Estimates, from a fitted model

# ML-estimated Debye temperature [kelvin]; ML-estimated volume per atom [Å³]; ML-estimated enthalpy of formation [eV per atom]
EuAs3Cu5 is 232, 16.37, -0.39
Ge0.95Ga0.05 is 336, 22.7, 0.01
LuNbZn is 268, 20.0, -0.20
NbRh2B2 is 400, 11.18, -0.60
TiPRh2 is 375, 13.46, -0.99
Au5GeO3 is 138, 16.92, -0.32
Ho3Fe5O12 (Ia-3d, #230) is 507, 11.80, -2.59
HfCu2Ga4 is 338, 15.36, -0.33
NbC0.2175Si0.6525 is 518, 14.53, -0.69
Ba2YCu2.4Zn0.6O6.85 is 387, 13.68, -2.27
TlNdTe2 is 153, 35.2, -1.19
NbCuAgO4 is 321, 12.27, -1.71
Cu2.95Li0.05AsSe4 is 247, 21.5, -0.18
PtSeS is 225, 19.34, -0.38
Na6.94Sr0.06Ga13 is 264, 21.0, -0.17
Fe0.65Ni0.35Sb2S4 is 247, 21.4, -0.37
Pb0.3Sn0.84Se0.16Te0.7 is 172, 31.1, -0.32
MnCuP0.6Sb0.4 is 290, 15.56, -0.24
ScAl6Cr3Mn4O21 is 747, 9.41, -2.88
Ce0.98Eu0.02O1.925 is 449, 13.35, -3.81
Ag2Sb is 186, 20.4, 0.01
Pnma TmP is 345, 21.8, -1.72
HfS1.9Te0.1 (P-3m1, #164) is 231, 23.0, -1.73
Yb5InSb2 is 182, 29.7, -0.86
Sr3In2As4 is 237, 28.3, -0.94
TePPb is 175, 28.1, -0.20
HfV2Bi4 is 164, 24.1, -0.22
PSeRu is 495, 16.21, -0.59
SmMn2P0.29Ge1.71 is 354, 17.51, -0.63
EuGe4Pt is 254, 20.3, -0.58
YbAgC2 is 249, 15.62, -0.04
GdNiSi3 is 423, 16.45, -0.67